Rough figures, taken from calculations and perturbed at random.

In the approximate HSE06 description of F on O's site next to F on O's site in rutile TiO2 (P42/mnm) (remark: sensitive to the host's soft mode), the metastable double donor level (2+/1+) above Ev is about 3.2 eV.
In this work, the metastable donor level (1+/0) above Ev for a complex of hafnium-site barium and a vacant oxygen site (Ba_{Hf}–Vac_{O}) in baddeleyite-type hafnium oxide at the approximate PBE0 level is about 1.0 eV.
Modelling a complex of gallium-site cadmium and a vacant nitrogen site (Cd_{Ga}–Vac_{N}) in GaN (gallium nitride) with approximate r2SCAN, one finds that the metastable donor level (1+/0) above Ev is about 0.38 eV.
Going by approximate r2SCAN, the metastable double donor level (2+/1+) above Ev for C on N's site next to P on N's site in wurtzite GaN (P63mc) should be -0.5 eV.
The metastable acceptor level (0/1-) above Ev obtained with approximate r2SCAN for a complex of lanthanum-site silicon and a vacant lanthanum site (Si_{La}–Vac_{La}) in A-lanthanum oxide (remark: the host may rearrange around Si_La–v_La(0); Si_La–v_La can rearrange into a lower defect) is about 0.85 eV.
Using approximate HSE06, we find that the metastable transition level (6+/5+) above Ev for a complex of oxygen-site carbon and a vacant oxygen site (C_{O}–Vac_{O}) in monoclinic zirconia (P21/c) (remark: C_O–v_O(+6) may not be converged) is 2.97 eV.
Approximate r2SCAN metastable acceptor level (0/1-) above Ev for a complex of hafnium-site lanthanum and hafnium-site lanthanum (La_{Hf}–La_{Hf}) in polar orthorhombic hafnium oxide (Pca21): about 0.09 eV.
When a complex of oxygen-site sulfur and hafnium-site tungsten (S_{O}–W_{Hf}) in baddeleyite-type hafnium oxide (remark: S_O–W_Hf(+8) may not be converged; the host may rearrange around S_O–W_Hf(+8); a level of S_O–W_Hf may be missing) is treated with approximate HSE06, the metastable transition level (8+/7+) above Ev is about 1.4 eV.
Within approximate HSE06, the metastable donor level (1+/0) above Ev for Ge on Si's site next to a vacancy of O in α-quartz SiO2 (P3221) comes to 1.83 eV.
Approximate r2SCAN puts the metastable triple donor level (3+/2+) above Ev for O on C's site next to O on C's site in 4H-SiC (P63mc) at about 0.17 eV.
The approximate r2SCAN metastable acceptor level (0/1-) above Ev for a complex of zinc-site indium and a vacant selenium site (In_{Zn}–Vac_{Se}) in ZnSe (zinc selenide) is 1.21 eV.
Density functional theory with approximate HSE06 puts the metastable transition level (4+/3+) above Ev for C on O's site next to C on O's site in beta-Ga2O3 (C2/m) (remark: C_O–C_O(+4) may not be converged; the host may rearrange around C_O–C_O(+4)) at 2.0 eV.
We report the approximate HSE06 metastable donor level (1+/0) above Ev for a complex of gallium-site carbon and a hydrogen interstitial defect (C_{Ga}–H_{i}) in GaN (gallium nitride) as 2.2 eV.
Approximate r2SCAN | a vacancy of O next to interstitial H in Si2N2O (Cmc21) (remark: the atom fills the vacancy) | metastable donor level (1+/0) above Ev | about 3.16 eV
Within approximate HSE06, the metastable acceptor level (0/1-) above Ev for a complex of oxygen-site nitrogen and hafnium-site scandium (N_{O}–Sc_{Hf}) in ferroelectric orthorhombic hafnium oxide comes to 2.50 eV.
The predicted metastable double donor level (2+/1+) above Ev for nitrogen-site fluorine (F_{N}) in GaN (gallium nitride), using approximate r2SCAN, is about 2.10 eV.
The metastable double donor level (2+/1+) above Ev obtained with approximate PBE0 for a complex of hafnium-site aluminum and hafnium-site strontium (Al_{Hf}–Sr_{Hf}) in ferroelectric orthorhombic hafnium oxide is 0.5 eV.
For reference, the approximate r2SCAN metastable double donor level (2+/1+) above Ev for C on N's site next to Zn on Al's site in wurtzite AlN (P63mc) is 0.19 eV.
